Estimates, from a fitted model

Columns: ML-estimated energy gap [eV]; ML-estimated thermal conductivity [W m⁻¹ K⁻¹]; ML-estimated formation enthalpy [eV/atom]; ML-estimated bulk modulus [GPa]; ML-estimated Debye θ [kelvins]
PrFe0.5Al0.5O3, 2.37, 4.3, -3.2, 187, 520
InLi5Se4, 2.90, 2.8, -1.2, 33.9, 270
Sr3ErVSiO5, 1.39, 1.5, -2.9, 103, 390
TlHgSiSe4, 2.03, 0.41, -0.43, 27.5, 150
Nb2Fe3O9, 1.80, 4.2, -2.3, 181, 520
Cs4HgSe3.6S0.4HO0.5, 1.79, 0.33, -1.0, 15.5, 120
cubic Ag7PO6 [P213, cubic], 1.83, 1.0, -0.79, 77, 190
K2ZnGe3Se8, 2.31, 0.8, -0.71, 20.7, 180
potassium metathiosilicate (K2SiS3), 3.75, 1.3, -1.3, 19.8, 230
monoclinic LiZnGaSe3 [Cm, monoclinic], 2.89, 3.4, -1.0, 48.5, 260
tetragonal strontium thioaluminate (SrAl2S4) [I-4, tetragonal], 5.00, 2.2, -1.7, 41.2, 330
Pt0.8Pd0.2Se2, 0.80, 4.0, -0.35, 53, 210
Ga4GeLi2SSe8, 2.61, 2.0, -0.9, 37.9, 250
CsTb2Te4.95Se0.05Ag3, 1.25, 0.48, -1.0, 33.6, 160
AgAsS1.6Se0.4, 1.76, 0.33, -0.18, 34.8, 200
NaCrTaClO7, 2.51, 1.8, -2.0, 30.4, 280